Neural-network predictions for known or invented materials (not simulated directly)

ML-r²SCAN+rVV10 gives the (010) surface of BaZnSnS4 [Fdd2] (from the bulk band edges) a VBM depth below vacuum of 6.14 eV. ML-HSE06 gives a (0 1 0) slab of NiZnB₂Se₄ [Pmc2₁, #26] (from the bulk band edges) a VBM depth below vacuum of 5.41 eV. ML-r²SCAN+U predicts that a (0 1 0) slab of FeNd₂NaO₆ [Cm, #8] (from the bulk band edges) (remark: 4f levels left out) has a VBM depth below vacuum of 5.54 eV. ML-HSE06 predicts that a (2 1 0) slab of MgSb₂S₄ [Fd-3m, #227] (from the bulk band edges) has a VBM depth below vacuum of 5.61 eV.